crystal; symmetry; method; predicted derivative of the band gap with respect to ln V [eV]
Ag3 In1 Mo1 Te4; P2; ML-r2SCAN+rVV10; 1.08
As4 Ba3 Ga2; C2/c; ML-r2SCAN+rVV10; 0.85
F7 Mo1 Tl3; Cm; ML-r2SCAN+U; 0.99
ordered Mg0.5Cd0.5GeAs2; I-4; ML-r2SCAN+rVV10; -5.94
SrGdMg2CuF11; P-1; ML-r²SCAN; 0.53
Cd2SnAsS6; P-1; ML-r2SCAN+rVV10; 1.24
Ge2SiF8; C2/m; ML-r2SCAN+U; 0.76
V2InBr5; P21/c; ML-r2SCAN+rVV10; 1.08